Estimated by a model fitted to DFT

{"formula": "Sc3InN(100)/Cu3Sn(021) interface", "xc": "ML-estimated r²SCAN+rVV10", "work of separation [J/m²]": 2.5}
{"formula": "ZrW2(111)/CrSb(0001) interface", "xc": "ML-estimated r²SCAN+rVV10", "work of separation [J/m²]": 3.76}